formula; space group; theory; conduction-band effective mass [mₑ]
C7H6ClN5Be; Cc; ML-r²SCAN+rVV10; 7
Cs1 P3 Th2; #47; ML-r2SCAN meta-GGA; 0.4
Cl1 Cu1 H8 N2 Sb8; #2; ML-r²SCAN+rVV10; 0.5
B7 I1 Mg3 O13; #4; ML-r²SCAN+U; 0.6